amorphous Si53La39B8 oxide was studied in ML-r²SCAN+rVV10 (remark: a learned potential made the glass), where its mass per unit volume equals 4.18 g/cm^3.